According to ML-r²SCAN+rVV10, a monoclinic LiZnInTe₃(010) slab (Cm) has an estimated gap at face of 1.55 eV. According to ML-r²SCAN+U, a monoclinic RbCrF₄(001) slab (P2₁/c) has an estimated gap at face of 2.97 eV. At the ML-DFT-r2SCAN level, the (101) surface of BaRhO2Cl (Cmcm) shows an estimated gap at face of 0.84 eV. At the ML-DFT-r2SCAN level, the (001) facet of orthorhombic lanthanum(III) selenide (La₂Se₃) (Fddd) shows an estimated gap at face of 1.72 eV. At the ML-DFT-r2SCAN level, an orthorhombic ZnCu₂O₃(110) slab (Cmmm) shows an estimated gap at face of 0.50 eV. According to ML-DFT-r2SCAN, a tetragonal Zn₄P₆ON₁₂(100) slab (P4₂/mnm) has an estimated gap at face of 0.98 eV. At the ML-DFT-r2SCAN level, a monoclinic LiBaGa₃N₄(211) slab (P2/m) shows an estimated gap at face of 1.66 eV. At the ML-r²SCAN+rVV10 level, a tetragonal LaBiTeSe₂(103) slab (I4/mmm) shows an estimated gap at face of 0.66 eV. At the ML-DFT-r2SCAN level, an orthorhombic Cu₂SiS₃(100) slab (Cmc2₁) shows an estimated gap at face of 1.60 eV. According to ML-DFT-r2SCAN, a monoclinic Sr₂YTaS₆(101̄) slab (P2₁/c) has an estimated gap at face of 1.34 eV. At the ML-DFT-r2SCAN level, the (20-1) surface of Sr2Nb6O15(TeO3)2 (C2/m) shows an estimated gap at face of 2.53 eV. According to ML-r²SCAN+rVV10, the (102) surface of CsCl4 (P21/c) has an estimated gap at face of 2.70 eV. According to ML-DFT-r2SCAN, the (110) surface of Ni7MnO8 (Fm-3m) has an estimated gap at face of 1.20 eV. According to ML-DFT-r2SCAN, the (101̄0) facet of hexagonal rubidium calcium carbonate fluoride (RbCa(CO₃)F) (P6̄2m) has an estimated gap at face of 4.10 eV. According to ML-r²SCAN+rVV10, a triclinic TaNb₃Bi₈O₂₂(100) slab (P1̄) has an estimated gap at face of 2.76 eV. At the ML-DFT-r2SCAN level, the (010) surface of Sn2BrF3 (Cmcm) shows an estimated gap at face of 3.19 eV.